To the reader: each result here is what a machine-learned model estimates the named functional would give, not a calculation or measurement. Some random noise has been added.

Based on estimated r²SCAN, the relaxed work of separation (impurity left on the energetically preferred surface) for a film of Rh(111) on LiF(001) (rock salt type) with 10.4 atoms/nm² of S at the interface (remark: not checked against measurements) is estimated at about 0.1 J/m^2.
Within estimated HSE06, the E_b (neutral pair from neutral constituents, positive if bound) for a defect pair of gallium at a substitutional site and nitrogen at a substitutional site in elemental silicon comes to 2.10 eV.
Using estimated r2SCAN+rVV10, we find that the relaxed adhesion energy (work per area to split the interface, minimized over which surface keeps the impurity) for Be(0001) deposited over 3.4e14 Cl atoms per square centimetre on Nb-terminated NbB₂(0001) (aluminium diboride type) (remark: this method has passed no lab check, and failed one on pairs that react) is about 0.8 J/m^2.
Based on estimated r²SCAN, the dopant segregation energy for the NiSi/Ge(111) heterointerface hosting the Ta interstitial (remark: an idealized interface) is estimated at about -2.6 eV.
Result for a manganese–yttrium defect pair (Mnᵢ–Y_Si) in Si, estimated HSE06 level, association energy (neutral pair from neutral constituents, positive = bound): 2.3 eV.
The estimated HSE06 value of the binding energy Eb for neutral pair from neutral constituents (positive means attraction) for a complex of zirconium on the silicon site and an interstitial hafnium atom in zinc blende SiGe (ordered alloy) is 2.2 eV.
Estimated HSE06 puts the association energy (neutral defects, energy cost of separating the pair) for a Ge_{Si}-W_{Si} pair in Si-I at 0.2 eV.
